Surrogate-model predictions

crystal, functional, remark, work of separation [J/m²]
Pm-3n Nb3Pt(100) on R-3m BaGeF6(10-10), surrogate r2SCAN+rVV10, this method failed a lab check: work of separation, 1.17
tetragonal TaO2(110)/hexagonal WC(10-11), surrogate r2SCAN+rVV10, -, 2.42
orthorhombic Nb3B4(001)/rutile RuO2(110), surrogate r2SCAN+rVV10, -, 4.63
cubic ZrRh3(111)/rhombohedral AgScO2(0001), surrogate r2SCAN+rVV10, this method failed a lab check: work of separation, 2